Surrogate-model predictions

4H-SiC (P63mc), nearest-neighbour pair of one O atom in an interstitial position and one Cu atom in an interstitial position by estimated HSE06 -> charge-neutral pair binding energy 0.89 eV